Values estimated by a neural network:

formula  symmetry  theory  remark  result
K₂RbI₃  P3̄m1  ML-r²SCAN+rVV10  -  effective mass (holes) 2.50 m_e
Sr10Nb6O25  P-6  ML-DFT-r2SCAN  -  static k value 24.5
NbRu(110) deposited on XeF₄(100)  -  ML-r²SCAN+rVV10 with HSE06 band edges  this method failed a lab check  barrier height ΦBn 1.60 eV
Y8CrS13  C2221  ML-DFT-HSE06  -  predicted E_gap 1.42 eV
NbRu(101) deposited on NaYS₂(0001)  -  ML-r²SCAN+rVV10 with HSE06 band edges  this method failed a lab check  barrier height ΦBn 0.86 eV
C₁₄H₁₈BaO₁₂S₂  P1̄  ML-r²SCAN+rVV10  -  effective mass (holes) 9.0 m_e
KTaO3/Sr0.5Pb0.5HfO3 on BiAl0.5Y0.5O3(001)  -  an ML model of a dielectric-dependent hybrid+SOC  this method failed a lab check  Ev(first layer) - Ev(second layer) -1.23 eV
Sr₀.₅Pb₀.₅SnO₃/SrSnO₃ interface (substrate: GdScO₃(001))  -  an ML model of a dielectric-dependent hybrid+SOC  this method failed a lab check  Ev(first layer) - Ev(second layer) 1.25 eV
Ta2O5  P212121  ML-DFT-r2SCAN  -  ΔEf -3.08 eV per atom
PbTeO₃  P4₁  ML-HSE06+D3  -  predicted E_gap 3.85 eV
Sc₅Si₃/6H-SiC(0001̄)  -  ML-r²SCAN with HSE06 band edges  this method failed a lab check  barrier height ΦBn 0.94 eV
BeSrZr₂O₆  Cmmm  ML-DFT-r2SCAN  -  shear modulus G 100 GPa